MgBr2·H2O (space group Pnma) | ML-r²SCAN+rVV10 | electron band mass 0.33 mₑ
Ge39P29Se19Te13 glass | ML-r²SCAN with HSE06's shift (remark: a learned potential made the glass; this method failed a lab check) | predicted Tauc band gap 0.53 eV
Y2Au3Si (space group Pmm2) | ML-DFT (r2SCAN) | shear elastic modulus 39.7 GPa
Si0.84Al0.16OxNy glass (N/(N+O) = 0.1) | an ML model of a learned potential | dens. 2.36 g cm⁻³
Ta10Nb5Si3(011) slab (space group Immm) | ML-DFT (r2SCAN) | electron work function 4.00 eV
La dissolved in W at 650 K | ML-DFT (r2SCAN) | grain-boundary segregation free energy ΔG_seg -2.70 eV
Al0.4375Ga0.5625As/In0.5Ga0.5As on AlAs(001) | ML-HSE06 + spin-orbit coupling (remark: this method failed a lab check) | conduction band step from the first layer to the second layer -0.73 eV
ordered AlSe0.5S0.5 (space group R3m), neutral selenium vacancy (V_Se), Se-rich | ML-DFT (r2SCAN) | formation energy 3.61 eV
In0.5Ga0.5P/Al0.0625Ga0.9375As heterostructure, (001) orientation, at the in-plane lattice constant of GaAs | ML-HSE06 + spin-orbit coupling (remark: this method failed a lab check) | conduction band step from the first layer to the second layer -0.14 eV
NaH2PO4·H2O (space group Pna21) | ML-hybrid DFT (HSE06) | electronic contribution to the dielectric constant 2.18
Pd4Cu3Sb(001) slab (space group P4/mmm) | ML-r²SCAN+rVV10 | surface energy per unit area 1.66 J/m²
Ba4GeSe2(110) slab (space group I-42d), from the bulk band edges | ML-hybrid DFT (HSE06) | VBM depth below vacuum 2.77 eV
film of Ti3Sb on ZnS(001) | ML-r²SCAN with HSE06 band edges (remark: this method failed a lab check) | electron injection barrier 1.02 eV
Fe4O5F3 (space group P1) | ML-r²SCAN+U (remark: without LO-TO splitting) | ω_max(Γ) 721 cm-1
Fm-3m K2S(110) on R-3m SrZrN2(10-14) | ML-r²SCAN+rVV10 with HSE06 band edges | valence band step from the substrate to the film -1.59 eV
film of PdH on AlGaN2(0001) | ML-r²SCAN with HSE06 band edges (remark: this method failed a lab check) | electron injection barrier 2.39 eV